Surrogate-model predictions for materials that may not exist.

Crystal	Functional	Remark	Work of separation [J/m²]
FeGa2S4 (2L)	ML-r2SCAN+rVV10	this method failed a lab check	0.26
two-layer NbTe2Br2 (bulk space group 12)	ML-r2SCAN+rVV10	this method failed a lab check	0.24
VS2Cl2 (2L)	ML-r2SCAN+rVV10	this method failed a lab check	0.22
Sr2CoO2Br2 (2L)	ML-r2SCAN+rVV10	this method failed a lab check	0.33
TaSe3 (2L)	ML-r2SCAN+rVV10	this method failed a lab check	0.38
bilayer MoNiSO6	ML-r2SCAN+rVV10	this method failed a lab check	0.42
AuI (2L)	ML-r2SCAN+rVV10	this method failed a lab check	0.26
Co(OH)2 (2L)	ML-r2SCAN+rVV10	this method failed a lab check	0.62